Machine-learning estimates, not calculations

Calculations on the first-neighbour pair formed by a single As atom replacing Hf and an interstitial Mn atom in m-HfO2 with estimated HSE06 yield an energy lowering upon pairing, As_Hf(-1) + Mn_i(0) → As_Hf–Mn_i(-1) of 1.04 eV.
With ML-predicted HSE06, we obtain for Zr on Al's site next to interstitial vanadium (V, which isn't a vacancy) in alpha-Al2O3 in R-3c (remark: shallow levels aren't counted) an E(+/0) - E_VBM of 5.85 eV.
With surrogate r2SCAN, we obtain for Y on Si moving with a neighbouring V_Si in charge state 0 in SiC (3C) a migration energy of 5.02 eV.
Calculations on a complex of substitutional aluminum on the silicon sublattice and a vacant silicon site in α-quartz SiO2 with ML-HSE06 yield a binding energy (attraction positive) for Al_Si(0) + v_Si(0) → Al_Si–v_Si(0) of 1.82 eV.
Calculations on Mo substituting for Ga directly beside Zr substituting for Ga in β-Ga2O3 with surrogate HSE06 (remark: shallow levels aren't counted) yield a transition level above valence band (+3/+2) of 1.7 eV.